# Estimates from a network trained on simulations

With ML-HSE06 with spin-orbit coupling, we obtain for PrYTe2 (praseodymium yttrium telluride) (R-3m) (remark: 4f levels left out) an estimated VBM–CBM gap of 0.0 eV.

With ML-HSE06 hybrid DFT, we obtain for C13H18BrNO2S (P-1) a high-frequency dielectric constant of 2.7.

With an ML model of the study of a defect (r²SCAN, against HSE06's band edges), we obtain for Sr(Ga) in AgCdGaTe3 (silver cadmium gallium telluride) (I-42d) (remark: further charges may be stable) a defect formation energy at mid-gap under the most favorable growth conditions of 1.7 eV.

Calculations on TaIr3 on AlN(000-1) with ML-r2SCAN meta-GGA yield an interfacial energy per unit area (γ_int) of 2.7 J/m^2.

Calculations on Ag2AuV3O6 (silver gold vanadium oxide) (P-62m) with ML-r2SCAN meta-GGA yield a shear modulus G of 63 GPa.

Calculations on AgC2N3 (Pnma) with ML-HSE06 hybrid DFT yield a high-frequency dielectric constant of 3.4.

With ML-r2SCAN meta-GGA, we obtain for Ti3Zn7 intermetallic (C2/m) an estimated VBM–CBM gap of 0.0 eV.

Calculations on Pb4YHf3O12 (lead yttrium hafnium oxide) (C2/m) with ML-r2SCAN meta-GGA (remark: without LO-TO splitting) yield an ω_max(Γ) of 735 cm⁻¹.

Calculations on AgVTeO5(010) (P2_1/c) with ML-r2SCAN meta-GGA yield an IP of 7.0 eV.

Calculations on V5Se8 (C2/m) with ML-r²SCAN, quasi-harmonic to first order yield a r²SCAN orientation-averaged coefficient of linear thermal expansion at 300 K of 13 ×10⁻⁶ K⁻¹.

With ML-r²SCAN with HSE06 band edges, we obtain for YIn3 on H-terminated diamond(001) (remark: this method failed a lab check) an n-type Schottky barrier height of 4.6 eV.

Calculations on As on Sr's site in Sr3As4 (Fdd2) with ML-r²SCAN with HSE06 band edges (remark: further charges may be stable) yield an ε(+/0) − E_v of 0.6 eV.